A fitted model's guesses for materials that may not exist (not simulated directly).

compound	symmetry	case	functional	remark	result
ZnCu4Sr	P6/mmm	-	ML-DFT (r2SCAN)	-	rms Fermi velocity 7.54 ×10⁵ m/s
Ir3Co5	P4/mmm	-	ML-DFT (r2SCAN)	-	size of the spin polarisation at Fermi level 38.9 %
Li2Hf8C5N18	I4/mmm	-	ML-DFT (r2SCAN)	-	magnetic moment 0.000 μB/atom
MgCd2As6O18	R-3m	-	ML-r²SCAN+rVV10	-	electron density of states mass 0.29 m_e
Nb4AsN2Se	P-6m2	-	ML-DFT (r2SCAN)	-	plasmonic quality −ε1/ε2 at 633 nm 0.10
MnTh6Sb2	P-62m	-	ML-r²SCAN+rVV10	-	lowest plasma frequency 1.73 eV
VTiO4	Pc	at 300 K	ML-r²SCAN+U	-	tunnelling percent of conductivity 8.5
Tl(0001) bonded to WO3(001)	-	-	ML-r²SCAN+rVV10	this method failed a lab check	work of adhesion (at most twice the metal's surface energy) 0.62 J/m²
P-62m Pd2Si(0001) on R-3m RbSmSe2(10-14)	-	-	ML-r²SCAN+rVV10	-	interface dipole 1.34 eV
amorphous (Sc2O3)0.351(HfO2)0.649	-	-	ML-r²SCAN with HSE06's shift	a learned potential made the glass; this method failed a lab check	refractive index at 633 nm 2.096
Ga2Rh5Mn	I4/mmm	-	ML-DFT (r2SCAN)	-	largest atomic moment 3.74 μB
ScCe2Te2S2	I4/mmm	-	ML-r²SCAN+rVV10	-	absorption of a small sphere in water (700 to 1350 nm) 5.52 μm²/μm³
RhGaPdO6	P42nm	palladium self-interstitial, in the growth that favours it most	ML-r²SCAN with HSE06 band edges	further charges may be stable	formation energy with Fermi level at valence band top (charge 0) 4.09 eV
NbNd2KO6	C2/m	-	ML-DFT (r2SCAN)	-	elastic constant (C13) 77 GPa
(100)-oriented HgBa2Si2O7 surface	P-421m	from the bulk band edges	ML-r²SCAN+U	-	electron affinity 3.59 eV
Al2Ag2Mg3	Immm	-	ML-DFT (r2SCAN)	-	reflectance (dip in reflectance) 73.5 %
Co6Fe3Ba	Cmcm	-	ML-DFT (r2SCAN)	-	highest plasma frequency 3.89 eV
Mn2Cd2Co2Se3S3	P-1	-	ML-r²SCAN+U	-	vibrational free energy (100 K) 24.7 meV/atom
SrTiO3(100) on SrF2(111)	-	-	ML-r²SCAN+rVV10	-	interface dipole 0.69 eV
Fr2KCaCl6	R-3m	-	ML-r²SCAN+rVV10 shifted to the HSE06 gap	-	refractive index at 589 nm (along c) 1.66
LiCs2C6N9	P63/m	-	ML-DFT (r2SCAN)	-	transverse sound speed 1.55 km/s
Fe2Mo2Br	P63/mmc	-	ML-DFT (r2SCAN)	-	states at Fermi level 0.590 per eV per atom
Pnma YF3(101) on Fm-3m PbS(110)	-	-	ML-r²SCAN+rVV10 with HSE06 band edges	-	conduction offset (film less substrate) 4.08 eV
Bi2TeS2	R-3m	-	ML-r²SCAN+rVV10	-	minimum lattice thermal conductivity 0.364 W/(m K)
Sr2Mg14Bi2C8O35	P2	-	ML-r²SCAN+U shifted to the HSE06 gap	-	direct absorption at 589 nm 0.0 per μm
Ag2Li2GeSe4	Fddd	-	ML-DFT (r2SCAN)	-	volume 22.2 Å³/atom
Np3LiRb2O12	R-3m	-	ML-r²SCAN shifted to the HSE06 gap+SOC	-	efficiency of an ideal solar cell 0.5 μm thick by direct absorption 8.8 %
Y2Se2Te	P63/mmc	-	ML-DFT (r2SCAN)	-	r2SCAN gap without the coupling 1.22 eV
amorphous Ti41La26Si17Zr16	-	-	ML-DFT (r2SCAN)	a learned potential made the glass	mean coordination 11.6
Zn2Ni5Sr	P-3m1	-	ML-DFT (r2SCAN)	-	plasmonic quality −ε1/ε2 at 633 nm 0.39
In2CaRhBa	P4/nmm	-	ML-DFT (r2SCAN)	-	lowest plasmon 10.3 eV
CaBrF	P4/nmm	-	ML-r²SCAN shifted to the HSE06 gap+SOC	-	direct absorption at 589 nm 0.0 per μm